Estimates, from a fitted model

Columns: ML-estimated highest optical phonon frequency [wavenumbers]; ML-estimated Debye temperature [K]
Cd0.72Ni0.28O (space group Fm-3m): 430 364
TiGeTe4: 280 185
SmFe0.58Ru0.42AsO0.85F0.15: 490 307
HCSeN: 4100 180
LiC2 (space group I4/mmm): 2000 502
Ce0.2Sm0.8O1.875: 630 412
Nb2O3: 720 504
YBrO: 530 261
F3Sn: 570 222
Nb2VO6: 810 573
Pt3Sb0.3Mg0.7: 250 259
Ca0.9Sr0.1TiO3: 790 627
HoRbF4: 440 276
V4MgCs2H2O13: 1600 304
Rb2Sm2Sn3O10: 730 455
Cr4Zn3BeSe10: 430 280